Estimates for ideal, clean interfaces

## I4/mmm WSi2(101) on R-3m CuFeO2(01-12)
surrogate r2SCAN+rVV10 results
remark: this method failed a lab check: work of separation
work of separation: 1.89 J/m²

## Ag2SO4(011)/BaSnO3(100) stack
surrogate r2SCAN+rVV10 results
work of separation: 1.27 J/m²

## MoB(001)/Bi(01-12) stack
surrogate r2SCAN+rVV10 results
work of separation: 1.67 J/m²

## AlPO4(0001)/HfS2(0001) stack
surrogate r2SCAN+rVV10 results
work of separation: 0.19 J/m²

## BiTaO4(110)/ZnV2O6(001) stack
surrogate r2SCAN+rVV10 results
work of separation: 1.32 J/m²

## Nb(100)/ScS(100) stack
surrogate r2SCAN+rVV10 results
work of separation: 2.16 J/m²

## Fm-3m HfB12(111) on Fm-3m PbSe(111)
surrogate r2SCAN+rVV10 results
remark: this method failed a lab check: work of separation
work of separation: 0.68 J/m²

## Ti5Si3(10-10)/YAg(100) stack
surrogate r2SCAN+rVV10 results
work of separation: 2.94 J/m²

## Ta3N5(001)/ZnGa2O4(111) stack
surrogate r2SCAN+rVV10 results
work of separation: 2.71 J/m²

## I4/m Nb5Se4(100) on Pnnm CaCl2(100)
surrogate r2SCAN+rVV10 results
remark: this method failed a lab check: work of separation
work of separation: 0.3 J/m²

## Mo(110) on Si-ended W5Si3(110) (W5Si3 structure)
surrogate r2SCAN+rVV10 results
remark: this method has passed no lab check, and failed one on pairs that react
work of separation: 3.96 J/m²

## Ti2GaN(0001)/Dy(0001) stack
surrogate r2SCAN+rVV10 results
work of separation: 3.11 J/m²